Estimated by a model fitted to DFT

Hf1 O4 Zr1 (space group #7), (Vac_Zr + B_Zr) complex, chemically ordered alloy
functional: ML-predicted DFT-HSE06
remark: shallow levels aren't counted
trap depth E_c − E_t (0/1-): 4.29 eV